F substituting for S in trigonal ordered Mg$_{0.2}$Zn$_{0.8}$S [P3m1, No. 156] (at the defect's most favorable μ limit) was studied in ML-r2SCAN with HSE06 band edges (remark: further charges may be stable), where its formation energy (E$_F$ = E$_g$/2) equals 1.20 eV.
Interstitial Mg in Mg2BrF3 [R-3m] (in the growth that favours it most) was studied in ML-r2SCAN+rVV10 with HSE06 band edges (remark: further charges may be stable), where its formation energy (E$_F$ = E$_g$/2) equals 0.45 eV.
Within ML-r2SCAN, the ScRe$_2$/Ga$_2$AsP (110) metal-semiconductor junction is found to have a γ$_{int}$ of 0.26 J/m².
C on P's site in PSi3 [P-4m2] (in the growth that favours it most) was studied in ML-r2SCAN with HSE06 band edges (remark: further charges may be stable), where its formation energy (E$_F$ = E$_g$/2) equals 1.69 eV.
Within ML-r2SCAN, orthorhombic calcium beryllium sulfide (CaBeS$_2$) [Cmcm, No. 63] is found to have an enthalpy of formation of -1.70 eV/atom.
tetragonal zirconium aluminum arsenide (Zr$_4$AlAs) [P4/mcc, No. 124] was studied in ML-r2SCAN, where its modulus of elasticity in shear equals 76 GPa.
Within ML-r2SCAN+rVV10, a-ZrO$_2$-SiO$_2$-La$_2$O$_3$ (molar ratio 53.2:31.2:15.6) (remark: a learned potential made the glass) is found to have a Young's modulus (Y) of 99 GPa.
Within ML-r2SCAN, the (116) face of tetragonal neodymium magnesium silicide (NdMgSi$_2$) [I4$_1$/amd, No. 141] is found to have an E$_{vac}$ − E$_F$ of 3.87 eV.
Within ML-r2SCAN+rVV10 with HSE06 band edges, I41/amd HfSiO4(110) on Cmm2 V2MoO8(010) is found to have a valence band lineup (HfSiO$_4$ measured from V$_2$MoO$_8$) of -0.98 eV.
Within ML-PBEsol, tetragonal intermetallic TiV$_2$Tc$_3$ [P4/mmm, No. 123] is found to have an enthalpy of formation of -0.45 eV/atom.
Within ML-PBEsol, BaAu2Ga2 [I4/mmm] is found to have a room-temperature resistivity of 37.1 μΩ-cm.
The (100) face of monoclinic Ge$_2$HfN$_6$Sr$_3$ [C2/m, No. 12] (from the bulk band edges) was studied in ML-r2SCAN, where its VBM depth below vacuum equals 3.04 eV.
SiC$_2$N$_4$ (111) (Pn$\bar{3}$m) covered by Al (111) (Fm$\bar{3}$m) was studied in ML-r2SCAN+rVV10 (remark: this method failed a lab check), where its work of separation W$_{sep}$ equals 0.97 J/m².
hexagonal Cs$_3$LaO$_9$Te$_2$ [P6$_3$/mmc, No. 194] was studied in ML-r2SCAN, where its hole mass equals 4.8 mₑ.
a-Ba$_{0.53}$Zr$_{0.34}$Hf$_{0.13}$O$_{0.05}$N$_{0.95}$ was studied in ML-r2SCAN+rVV10 (remark: a learned potential made the glass), where its density ρ equals 5.81 g cm⁻³.
tetragonal C$_4$Ni$_{14}$O$_3$Zr$_3$ [I$\bar{4}$2m, No. 121] was studied in ML-r2SCAN, where its unscreened plasma frequency equals 2.11 eV.
A neutral Zn vacancy in HfRhZn3 [P21/m] (Zn-rich) was studied in ML-r2SCAN, where its formation energy E$_f$ equals 1.05 eV.
the single-layer α-In$_2$Se$_3$ (tetrahedral In down)/PtTe$_2$ interface was studied in ML-r2SCAN+rVV10 with HSE06 band edges (remark: this method failed a lab check), where its n-type Schottky barrier height equals 0.39 eV.
Within ML-r2SCAN+rVV10, Fddd Sc2Se3(001) on R3m MoS2(0001), fit 2 (remark: this method failed a lab check) is found to have a work of separation W$_{sep}$ of 0.30 J/m².
Within ML-r2SCAN+rVV10 with HSE06 band edges, Fe(110) on In2O3(01−12) (corundum structure) is found to have an n-type Schottky barrier height of -0.47 eV.
Within ML-r2SCAN, Ca7In2Sn36 [P63/m] is found to have an unscreened plasma frequency of 2.95 eV.
Al$_2$O$_3$ with a Ru$_3$Tl metal gate was studied in ML-r2SCAN (remark: a learned potential made the glass), where its unrelaxed work of adhesion equals 0.49 J/m².
monoclinic GeLi$_2$S$_3$ [Cc, No. 9] (300 K) was studied in ML-r2SCAN, where its phonon thermal conductivity of the isotopically pure crystal equals 5.1 W/m·K.
Within ML-HSE06 + spin-orbit coupling, In0.375Ga0.625P/Al0.75Ga0.25As0.625Sb0.375 on GaAs(001) (remark: this method failed a lab check) is found to have a conduction band lineup (Al$_{0.75}$Ga$_{0.25}$As$_{0.625}$Sb$_{0.375}$ measured from In$_{0.375}$Ga$_{0.625}$P) of -0.04 eV.